Estimates, from a fitted model

# ML-estimated refraction index; ML-estimated bulk modulus [GPa]; ML-estimated fusion temperature [K]; ML-estimated band-gap energy [eV]; ML-estimated average volume per atom [Å³]
CaGaGeO$_4$(OH): 1.79 100 1400 5.12 11.00
Hf$_3$Cr$_4$Ni$_2$O$_{14}$: 2.21 200 2300 2.62 10.49
MgIn$_6$S$_{10}$: 2.57 71 1300 2.21 22.4
Ba3Fe2Si3O12: 1.80 90 1700 2.93 14.44
MgGeP$_2$: 2.95 71 1300 2.08 21.9
DyWBrO$_4$: 1.94 69 1600 3.33 17.58
Si3Zn7O12F2: 1.70 120 1700 5.43 11.85
InPO3: 1.83 50 1100 4.13 14.61
AlNiH$_2$O$_2$F$_3$: 1.54 71 1100 4.97 9.27
TaCu3O4: 2.62 110 1500 1.88 12.34
KAg$_2$Sb: 3.56 32 910 0.77 25.8
GePdO$_3$: 2.16 59 1400 2.65 12.76
CuGa$_{0.81}$In$_{0.19}$S$_2$: 2.67 80 1400 2.19 19.26
BaIn2Si2O8: 1.77 90 1900 4.30 13.73
Li7AlCu8P6O28: 1.76 80 1300 3.19 10.31
Rb$_6$Ni$_2$H$_6$S$_5$O$_{23}$: 1.54 35 900 4.66 13.63